| crystal | space group | system | theory | result |
|---|---|---|---|---|
| TiNb₂MoO₁₀ | P2/m | - | ML-r²SCAN | bulk modulus B 102 GPa |
| ZnAl3GeN5 | P2221 | (110) surface | ML-r²SCAN | ionization potential (IP) 5.59 eV |
| La (111) in contact with Nb₂O₅ (100) (B-type pentoxide structure) | - | - | ML-r2SCAN+rVV10 with HSE06 band edges | barrier height ΦBn 0.34 eV |
| Ag₂Pt₂Zn₃ | C2/m | - | ML-r²SCAN | plasma frequency 6.64 eV |